Surrogate-model predictions for known or invented materials.

Calculations on a neutral S vacancy in Co2Fe5S8 in P-42m (S-rich) with ML-r²SCAN+rVV10 yield a ΔEf of 3.3 eV.

With ML-DFT (r2SCAN), we obtain for a neutral N monovacancy in InZr2TiN5 in P21 (N-rich conditions) a ΔEf of 1.3 eV.

Calculations on a neutral Y vacancy in Y2Pd2In in P4/mbm (Y-rich) with ML-DFT (r2SCAN) yield a ΔEf of 3.2 eV.

Calculations on a neutral Mn monovacancy in MnS4 in Im-3m (Mn-rich conditions) with ML-DFT (r2SCAN) yield a ΔEf of 2.9 eV.

With ML-DFT (r2SCAN), we obtain for a neutral Hf monovacancy in HfSi8N12 in P21/m (Hf-rich conditions) a ΔEf of 12.1 eV.

Calculations on a neutral C monovacancy in Sc2Cr2C3 in C2/m (C-rich conditions) with ML-DFT (r2SCAN) yield a ΔEf of 1.5 eV.

With ML-DFT (r2SCAN), we obtain for a neutral Si monovacancy in Y4Si5 in Pbam (Si-rich conditions) a ΔEf of 1.3 eV.

Calculations on a neutral N vacancy in Nb35WN18 in Cm (N-rich) with ML-DFT (r2SCAN) yield a ΔEf of 2.4 eV.

Calculations on a neutral La monovacancy in Y3LaO7 in P-1 (La-rich conditions) with ML-DFT (r2SCAN) yield a ΔEf of 13.2 eV.

Calculations on a neutral O monovacancy in Bi2Si2O7 in C2/m (O-rich conditions) with ML-hybrid DFT (HSE06) yield a ΔEf of 3.8 eV.

With ML-DFT (r2SCAN), we obtain for a neutral Sr vacancy in Sr5Sb2Se2 in Cmce (Sr-rich) a ΔEf of 2.9 eV.

With ML-DFT (r2SCAN), we obtain for a neutral N monovacancy in Ge4SiN4 in P63mc (N-rich conditions) a ΔEf of 2.7 eV.

Calculations on a neutral Sn vacancy in CaSnF6 in Fm-3m (Sn-rich) with ML-DFT (r2SCAN) yield a ΔEf of 15.5 eV.

With ML-DFT (r2SCAN), we obtain for a neutral Ge monovacancy in Ge2N in Pbcn (Ge-rich conditions) a ΔEf of 1.2 eV.

With ML-DFT (r2SCAN), we obtain for a neutral Ga monovacancy in HfGa in Cmcm (Ga-rich conditions) a ΔEf of 2.8 eV.

Calculations on a neutral Pt monovacancy in platinum monobismuthide in P63/mmc (Pt-rich conditions) with ML-DFT (r2SCAN) yield a ΔEf of 0.5 eV.